{"compound": "Zr5TiZn3", "space_group": "Imm2", "method": "ML-r²SCAN", "formation energy [eV/atom]": -0.19}
{"compound": "trigonal Sr₅Co₃Ni₅Te₂P₁₀", "space_group": "P3̄1m, trigonal", "method": "ML-r²SCAN", "formation energy [eV/atom]": -0.83}